Compound & Symmetry & Theory & Remark & Result \\
\hline
Cd0.9375Mg0.0625Se0.5625Te0.4375/GaAs0.1875Sb0.8125 on In0.8125Ga0.1875As(001) & - & ML-HSE06 + SOC & this method failed a lab check & electron barrier from the first layer into the second 0.3 eV \\
(10-1) TaInBi2O7 surface & No. 2 & ML-r2SCAN+U+rVV10 & - & surface energy 1.0 J/m2 \\
CuZn2GaTe4 & No. 121 & ML-HSEsol & without LO-TO splitting & highest zone-center phonon frequency 213 cm-1 \\
YSF (10-10)/Ge (100) & - & ML-r2SCAN+rVV10 with HSE06 band edges & - & valence offset (film less substrate) -2.7 eV \\